monoclinic Ba$_{2}$TiO$_{4}$, Cl dopant on an O site, optimal growth conditions for forming the defect by ML-r2SCAN with HSE06 band edges (remark: further charges may be stable) → formation energy with Fermi level in mid gap 0.81 eV
LuScO$_{3}$ in Pnma, no. 62, vacancy on the O sublattice, optimal growth conditions for forming the defect by ML-r2SCAN with HSE06 band edges (remark: further charges may be stable) → formation energy with Fermi level in mid gap -0.30 eV